This document contains no calculations or measurements, only machine-learned estimates of what each named method would give. Some random noise has been added.

Using ML-estimated hybrid DFT (HSE06), we find that the binding energy of the complex (positive = bound) for neutral pair from neutral constituents for the (Na_Y + Na_i) complex in cubic Y2O3 (Ia-3) is about 5.7 eV.
When the Al_i–Zr_i complex in zinc-blende ZnSe is treated with ML-estimated hybrid DFT (HSE06), the binding energy Eb for neutral defects (> 0 is attractive) is 1.2 eV.
When the Si_O–Si_Ti pair in anatase titanium dioxide (I4_1/amd) is treated with ML-estimated hybrid DFT (HSE06), the binding energy (positive if they attract) (between neutral defects) is about -0.4 eV.
With ML-estimated hybrid DFT (HSE06), the binding energy (positive if they attract) (between neutral defects) for Hf on Ce's site next to Nb on Ce's site in ceria (CeO2) (Fm-3m) is about 0.6 eV.
In the ML-estimated hybrid DFT (HSE06) description of the Sb-C pair (SbAs–CAs) in gallium arsenide GaAs, the binding energy (positive if they attract) (between neutral defects) is 0.16 eV.
For vanadium replacing Ga neighboring a vacant In site in CuAu-I ordered In0.5Ga0.5As (compositionally ordered alloy), the ML-estimated hybrid DFT (HSE06) binding energy Eb (positive = bound) for neutral defects is about 1.3 eV.
The value we adopt for the ML-estimated hybrid DFT (HSE06) binding energy (energy cost of separating the pair) for neutral defects of a gallium-on-cerium substitution adjacent to an iron-on-cerium substitution in ceria (ceric oxide) is 1.4 eV.
For reference, the ML-estimated hybrid DFT (HSE06) pairing energy (energy cost of separating the pair) for neutral defects for a pair made of a Ta-on-Al substitution and a Si-on-O substitution in θ-Al₂O₃ is about 2.84 eV.
For a N atom occupying an O lattice site neighboring an Y atom occupying a Zr lattice site in baddeleyite (zirconium(IV) oxide), the binding energy (positive if they attract) (between neutral defects) expected from ML-estimated hybrid DFT (HSE06) is 0.92 eV.
For the E_bind (neutral pair from neutral constituents, isolated defects minus complex) of Cl on S's site next to La on W's site in 2H-WS2 (P63/mmc), ML-estimated hybrid DFT (HSE06) yields about 1.9 eV.
Result for Cd_{La}–Vac_{O} in rhombohedral perovskite LAO, ML-estimated hybrid DFT (HSE06) level, pair binding energy (neutral defects, positive = bound): about 4.29 eV.
What does ML-estimated hybrid DFT (HSE06) give for the E_b (neutral defects, > 0 is attractive) of a Ta–Ta defect pair (Ta(Zr)–Ta(Zr)) in zircon-type ZrSiO4? about 0.22 eV.
ML-estimated hybrid DFT (HSE06) | a complex of a substitutional Si impurity at the Al site and a substitutional Zr impurity at the Al site (SiAl–ZrAl) in alpha-Al2O3 | complex binding energy for neutral pair from neutral constituents (> 0 is attractive) | about 0.2 eV
Note on the Ptᵢ–Br_C center in 4H-silicon carbide: E_bind for neutral pair from neutral constituents (> 0 is attractive) with ML-estimated hybrid DFT (HSE06) is 1.5 eV.
The ML-estimated hybrid DFT (HSE06) E_bind (neutral pair from neutral constituents, positive = bound) for the (P_Sc–Nbᵢ) defect complex in C-type Sc₂O₃ is 2.76 eV.
The E_b for neutral defects (isolated defects minus complex) that ML-estimated hybrid DFT (HSE06) assigns to Li on Ca's site next to interstitial Cl in CaF2 (Fm-3m) is 2.9 eV.
